Machine-learning estimates, not calculations

| crystal | space group | system | theory | remark | result |
|---|---|---|---|---|---|
| zinc-blende InP | - | nearest-neighbor pair of interstitial manganese and a Cr_i interstitial | surrogate HSE06 | - | pair binding energy at total charge +2 0.24 eV |
| fluorite CaF2 | - | one Li atom in place of a host Ca atom and the Ca-on-F substitution on neighbouring sites | ML-HSE06 | - | stabilization energy of the pair in Ca_F(+3) + Li_Ca(-1) → Ca_F–Li_Ca(+2) 3.05 eV |
| β-Ga2O3 | - | Cl_O-N_i pair | ML-predicted HSE06 | - | fixed-charge binding energy for Cl_O(+1) + N_i(+2) → Cl_O–N_i(+3) -1.49 eV |
| 3C-SiC | - | B on the Si sublattice and Be on the Si sublattice on neighbouring sites | ML-HSE06 | - | binding energy associated with B_Si(-1) + Be_Si(-2) → B_Si–Be_Si(-3) -1.04 eV |
| bixbyite In2O3 | - | nearest-neighbor pair of a nickel interstitial and a tin atom occupying an indium site | estimated HSE06 | shallow levels aren't counted | location of ε(+3/+2) above the valence band edge 1.68 eV |
| zinc-blende ZnSe | - | Ge substituting Zn and migrating via a Zn vacancy [0] | ML-predicted r2SCAN | - | migration barrier 1.74 eV |
| monoclinic ZrO2 | P21/c | Cl on O's site next to In on Zr's site | estimated HSE06 | shallow levels aren't counted | position of the +4/+2 level above the VBM 0.44 eV |
| hafnon, HfSiO4 | - | Cd_Si-Mg_Si complex | ML-estimated HSE06 | - | binding energy for Cd_Si(-1) + Mg_Si(-1) → Cd_Si–Mg_Si(-2) 0.44 eV |
| HfZrO4 | Pc | one In atom in place of a host Hf atom next to an extra H atom between lattice sites, an ordered alloy | estimated HSE06 | shallow levels aren't counted | thermodynamic 0/-2 level above the valence band 4.17 eV |
| SiGe, ordered as zinc blende (the real alloy is random) | - | Sn on Ge's site next to a vacancy of Si | surrogate HSE06 | shallow levels aren't counted | ε(0/-1) above the valence band maximum 0.44 eV |
| crystalline InGaZnO4, with Ga and Zn ordered in rows | - | B_Ga-F_i pair | ML-predicted HSE06 | - | E_B (neutral) 0.7 eV |
| Cu2O | Pn-3m | empty O lattice site paired with Re at a site normally held by Cu at nearest-neighbour distance | surrogate HSE06 | - | equilibrium binding energy at the conduction band's bottom 0.19 eV |
| monoclinic HfO2 | - | Se on O's site next to interstitial H | ML-predicted HSE06 | - | binding energy (attraction positive) for Se_O(+6) + H_i(+1) → Se_O–H_i(+7) -1.01 eV |
| Y2O3 | - | Co_int in charge state +3, bixbyite | ML-predicted r2SCAN | - | diffusion barrier 1.54 eV |
| α-Al2O3 | R-3c | Al monovacancy and the Fe-on-Al substitution side by side | estimated HSE06 | - | binding energy of the pair in charge state -1 1.25 eV |
| quartz (SiO2) | P3221 | fluorine atom occupying an oxygen site beside a bromine atom occupying an oxygen site | ML-predicted HSE06 | shallow levels aren't counted | E(+2/0) − E_VBM 3.68 eV |
| rutile SnO2 | - | complex of substitutional C on the O site and F on the O sublattice at nearest-neighbour separation | surrogate HSE06 | - | energy lowering upon pairing, C_O(-1) + F_O(+1) → C_O–F_O(0) 0.72 eV |
| c-Si | - | Cu_i-Fe_i complex | ML-predicted HSE06 | shallow levels aren't counted | +2/+1 level, VBM-referenced 0.29 eV |
| wurtzite AlN | P63mc | nearest-neighbour configuration of Fe occupying one Al site and substitutional Fe on the Al site | ML-HSE06 | - | stabilization energy of the pair in Fe_Al(-1) + Fe_Al(0) → Fe_Al–Fe_Al(-1) 0.28 eV |
| zinc-blende CdTe | F-43m | substitutional Ag on the Cd sublattice next to a Sn atom occupying a Cd site | ML-estimated HSE06 | shallow levels aren't counted | thermodynamic charge transition level (+1/-1) from the valence band 1.18 eV |
| diamond-cubic Ge | Fd-3m | indium on the germanium site paired with an Y_Ge substitution | surrogate HSE06 | - | binding energy (attraction positive) for In_Ge(-1) + Y_Ge(-1) + 2 h⁺ → In_Ge–Y_Ge(0) 0.16 eV |
| bulk hexagonal BN | - | Be atom occupying a B site next to In at a B site | estimated HSE06 | shallow levels aren't counted | ε(0/-1) measured down from the conduction band edge 3.8 eV |
| hexagonal La2O3 | - | empty La lattice site immediately neighbouring Na substituting for La | ML-estimated HSE06 | - | binding energy with the Fermi level at the conduction band's bottom -0.64 eV |
| 2H-WS2 | - | complex of Sn substituting for W and a H_i interstitial | surrogate HSE06 | - | binding energy (positive if they attract) (Fermi level at the valence band's top) 0.72 eV |
| GaP | - | substitutional F on the P sublattice diffusing with a P vacancy in the +3 charge state, zinc-blende | ML-r2SCAN | - | migration enthalpy 2.61 eV |
| C | Fd-3m | substitutional phosphorus next to substitutional vanadium | surrogate HSE06 | - | Eb (energy released on pairing) for neutral defects 1.61 eV |
| wurtzite GaN | - | nearest-neighbor pair of a K_i interstitial and W substituting for Ga | ML-estimated HSE06 | shallow levels aren't counted | transition level above valence band (+4/+3) 0.77 eV |